ML-r2SCAN gives amorphous Si54B46 oxynitride with 40% N (remark: a learned potential made the glass) a static dielectric constant of 4.77.
ML-r2SCAN predicts that amorphous Ta64Ga27Ba9 oxide (remark: a learned potential made the glass) has a static dielectric constant of 15.1.
ML-r2SCAN gives amorphous barium tellurium oxide (Te/(Ba+Te) = 0.4) (remark: a learned potential made the glass) a static dielectric constant of 13.3.
ML-r2SCAN gives amorphous zirconium bismuth lanthanum oxide (Zr₀.₇₆Bi₀.₁₅La₀.₀₉O₁.₈₈) (remark: a learned potential made the glass) a static dielectric constant of 25.0.
ML-r2SCAN predicts that amorphous aluminum niobium magnesium hafnium oxide (Nb/(Al+Nb+Mg+Hf) = 0.33, Mg/(Al+Nb+Mg+Hf) = 0.2, Hf/(Al+Nb+Mg+Hf) = 0.08) (remark: a learned potential made the glass) has a static dielectric constant of 14.5.
ML-r2SCAN predicts that amorphous B63Zr37 oxynitride with 27% N (remark: a learned potential made the glass) has a static dielectric constant of 11.8.
ML-r2SCAN predicts that amorphous Nb59Zr26Si15 oxide (remark: a learned potential made the glass) has a static dielectric constant of 18.3.
ML-r2SCAN gives amorphous yttrium tungsten calcium lanthanum oxide (W/(Y+W+Ca+La) = 0.28, Ca/(Y+W+Ca+La) = 0.19, La/(Y+W+Ca+La) = 0.17) (remark: a learned potential made the glass) a static dielectric constant of 16.9.
ML-r2SCAN predicts that amorphous Nb52Ti23Si17Ge8 oxide (remark: a learned potential made the glass) has a static dielectric constant of 17.0.
ML-r2SCAN predicts that amorphous ZrLaON (36.5 at.% Zr, 2.3 at.% La, 30.6 at.% O and 30.6 at.% N) (remark: a learned potential made the glass) has a static dielectric constant of 29.6.
ML-r2SCAN gives amorphous Te-In-S-Ge (14 at.% In, 13 at.% S and 9 at.% Ge, balance Te) (remark: a learned potential made the glass) a static dielectric constant of 27.6.
ML-r2SCAN gives amorphous SiLaON (30.5 at.% Si, 6.2 at.% La, 49.4 at.% O and 13.9 at.% N) (remark: a learned potential made the glass) a static dielectric constant of 8.2.